Please note that all values here are machine-learned estimates of the indicated method's results, not actual calculations or measurements. Some random noise has been added.

Our estimated r2SCAN estimate of the work of adhesion (energy per area to part the interface into relaxed surfaces, leaving the impurity where the energy is lower) for Sn(100) on Ta-ended TaB2(0001) (aluminium diboride structure) with C at an areal density of 13.1 nm^-2 between them (remark: not checked against measurements) is 0.9 J/m2.
With estimated HSE06, the binding energy (separated minus paired, all defects neutral) for Li at an interstitial site as a nearest neighbour of the Cu interstitial in SnO2 (P42/mnm) is about 0.5 eV.
Turning to the Pt(111)/wurtzite-type ZnO(11-20) interface with 2.3e14 atoms/cm² of C (remark: not checked against measurements), the estimated r2SCAN work of separation (relaxed, with the impurity staying on whichever surface gives the lower energy) amounts to 1.43 J/m2.
For a substitutional Ge atom at the junction of BaGe and Si(001) (remark: an idealized interface), estimated r2SCAN gives the minimum segregation energy (interface minus semiconductor interior, at the most favourable site) as about -0.61 eV.
Note that the estimated r2SCAN relaxed separation work (lower of the values for leaving the impurity on the film or on the substrate) for Ag(111) deposited over a sheet density of 7.1e14 F atoms per cm² on CaMoO4(112) (scheelite structure) (remark: not checked against measurements) is 0.88 J/m2.
We report the estimated HSE06 pair dissociation energy (energy needed to split the neutral pair into isolated neutral defects) for the 1NN complex of the As vacancy with a single Sr atom replacing Al in zinc-blende AlAs as 3.72 eV.
The estimated r2SCAN+rVV10 functional places the work of separation after relaxation for ZnF2(110) (rutile structure) coated with CuAu(101), with Cl impurities at 3.2e14 cm⁻² at the boundary (remark: this method failed a lab check: a work of adhesion's change between two substrates) at 0.58 J/m².
The entry for the nearest-neighbour pair of the vanadium interstitial and Ni at a site normally held by Si in SiGe (remark: all defects neutral) records the estimated HSE06 binding energy as 2.5 eV.
Estimated r2SCAN+rVV10 | Ga(010) on WSi2(101) (molybdenum disilicide structure) with 13.6 Cl atoms per square nanometre between them (remark: this method has passed no lab check, and failed one on pairs that react) | relaxed work of separation (cost per unit area of detaching the film, with the impurity on the more favourable face) | 1.51 J/m2
